Properties predicted by machine learning for materials that may not exist

With ML-r2SCAN+rVV10 with HSE06 band edges, we obtain for platinum(111) (Fm-3m) on tin dioxide (101) (P42/mnm), fit 2 (remark: this method failed a lab check) an n-type barrier height of 0.57 eV.
With ML-r2SCAN+rVV10 with HSE06 band edges, we obtain for Fm-3m YB12(111) on I4/mmm Ba2PbO4(001) (remark: this method failed a lab check) an n-type barrier height of -0.08 eV.